Approximate values from a learned model for known or invented materials (not simulated directly):

Crystal & Method & Remark & Barrier height Φ_Bn [eV] \\
\hline
film of NiAs on Cd₂SeTe(001) & ML-r²SCAN with HSE06 band edges & this method failed a lab check & 0.18 \\
film of HfGa₃ on InP(001) & ML-r²SCAN with HSE06 band edges & this method failed a lab check & 0.32 \\
TiRe on diamond(001) & ML-r²SCAN with HSE06 band edges & this method failed a lab check & 4.09 \\
film of Ni on BP(110) & ML-r²SCAN with HSE06 band edges & this method failed a lab check & 1.34 \\
film of YSe on c-BN(001) & ML-r²SCAN with HSE06 band edges & this method failed a lab check & 3.30 \\
film of MoPt₂Si₃ on β-Ga₂O₃(100) & ML-r²SCAN with HSE06 band edges & this method failed a lab check & 0.40 \\
film of ZrCu₅ on SiGe(110) & ML-r²SCAN with HSE06 band edges & this method failed a lab check & 0.53 \\
film of Zr₂Pd on CdS(0001) & ML-r²SCAN with HSE06 band edges & this method failed a lab check & -0.31 \\
Pd2As on 4H-SiC(0001) & ML-r²SCAN with HSE06 band edges & this method failed a lab check & 1.47 \\
film of Ti₂Cu₃ on ZnO(101̄0) & ML-r²SCAN with HSE06 band edges & this method failed a lab check & -0.25 \\
film of TiRh₃ on Ge(110) & ML-r²SCAN with HSE06 band edges & this method failed a lab check & 0.60 \\
LaH2 on CdTe(001) & ML-r²SCAN with HSE06 band edges & this method failed a lab check & -0.15 \\